Machine-learning estimates, not calculations

We ran estimated r²SCAN+rVV10 on a Cd(0001) [P6₃/mmc]/AlSb(111)B [F-43m] stack (remark: this method failed a lab check: work of separation) and found that its work of interfacial separation is 0.9 J m⁻².
We ran estimated r²SCAN+rVV10 on a Ca₂Sn(001) [Pnma]/Si(100) [Fd-3m] stack and found that its work of interfacial separation is 1.8 J m⁻².
When an YSi₂(11-20) [P6/mmm]/4H SiC(11-20) stack is calculated with estimated r²SCAN+rVV10 (remark: this method failed a lab check: work of separation), the work of interfacial separation is 2 J m⁻².
When a BAs(111)B [F-43m]/HoN(100) [Fm-3m] stack is calculated with estimated r²SCAN+rVV10, the work of interfacial separation is 1.9 J m⁻².